# Machine-learning estimates for real and hypothetical materials

When orthorhombic CoMn₂YC (Pnnm) is calculated with ML-DFT-r2SCAN, the shear modulus is 73 GPa.